Calculated results with some random noise added

Compound  Symmetry  System  Method  Remark  Result
HfO2  Pca21  Sr_Hf-Ta_Hf pair  approximate HSE06  the host may rearrange around Sr_Hf–Ta_Hf(+1)  binding energy of the complex formed via Sr_Hf(0) + Ta_Hf(+1) → Sr_Hf–Ta_Hf(+1) 0.24 eV
monoclinic Ga2O3  -  nearest-neighbor pair of iron replacing a gallium atom and a carbon atom occupying an oxygen site  approximate HSE06  the host may rearrange around C_O–Fe_Ga(+5); C_O–Fe_Ga(+5) may not be converged  association energy for C_O(+4) + Fe_Ga(+1) → C_O–Fe_Ga(+5) 1.2 eV
rock-salt MgO  -  nearest-neighbor pair of a sodium atom occupying a magnesium site and substitutional lithium on the magnesium sublattice  approximate HSE06  -  binding energy of the complex formed via Li_Mg(-1) + Na_Mg(-1) → Li_Mg–Na_Mg(-2) -0.34 eV
4H-SiC  -  Al at a Si site paired with Si substituting for C  approximate HSE06  Al_Si–Si_C(+5) may not be converged  binding energy (positive if they attract) (Al_Si(0) + Si_C(+1) + 4 h⁺ → Al_Si–Si_C(+5)) 1.71 eV
rhombohedral perovskite LaAlO3  -  vacancy on the O sublattice as a nearest neighbour of Mg substituting for Al  approximate HSE06  -  binding energy, neutral complex from neutral partners 3.54 eV
zinc-blende GaSb  -  Ga_Sb-Zn_Ga pair  approximate HSE06  Ga_Sb(-1) may not be converged  pair binding energy at total charge -2 -0.5 eV
alpha-GaN  -  nearest-neighbour pair of a vacant Ga site and the In_Ga substitutional defect  approximate HSE06  In_Ga–v_Ga can rearrange into a lower defect  equilibrium binding energy at mid-gap 0.23 eV
rutile GeO2  -  1NN complex of F at a site normally held by O with a single F atom replacing O  approximate HSE06  -  binding energy (positive if they attract) (Fermi level at mid-gap) -0.29 eV
bulk 2H-MoS2  -  C on S's site next to Cl on S's site  approximate HSE06  -  binding energy (positive if they attract) (C_S(0) + Cl_S(+1) → C_S–Cl_S(+1)) -0.2 eV
Hf0.5Zr0.5O2 in hafnia's polar orthorhombic form, with Hf and Zr in alternate (001) planes  -  complex of one Ta atom in place of a host Hf atom and a vacancy left by a missing O atom at nearest-neighbour separation  approximate HSE06  -  stabilization energy of the pair in Ta_Hf(0) + v_O(0) → Ta_Hf–v_O(0) 0.46 eV
α-Al2O3  -  nearest-neighbor pair of Y at an Al site and a Ti atom occupying an Al site  approximate HSE06  -  binding energy (positive if they attract) (Fermi level at mid-gap) 0 eV
zinc-blende InP  -  complex of Sn substituting for In and a V_In vacancy  approximate HSE06  Sn_In–v_In(0) can rearrange into a lower defect; Sn_In–v_In can rearrange into a lower defect; v_In(0) can rearrange into a lower defect; the host may rearrange around v_In(0); v_In can rearrange into a lower defect  binding energy (positive if they attract) (between neutral defects) 1.24 eV
cuprite Cu2O  -  Cl on O's site next to N on O's site  approximate HSE06  Cl_O–N_O can rearrange into a lower defect  association energy for Cl_O(+1) + N_O(-1) → Cl_O–N_O(0) 0.92 eV
tetragonal SrTiO3  I4/mcm  first-neighbour pair formed by Nb at a site normally held by Ti and the Sr monovacancy  approximate HSE06  sensitive to the host's soft mode; the perfect host can distort, which the reference lacks; the host may rearrange around v_Sr(0)  binding energy with pair and constituents neutral 2.41 eV
cubic GaAs  -  1NN complex of B at a site normally held by Ga with the H interstitial  approximate HSE06  -  binding energy for all-neutral constituents 0.96 eV
silicon  -  complex of a Pt_Si substitution and sulfur on the silicon site  approximate HSE06  -  binding energy of the pair in charge state 0 1.89 eV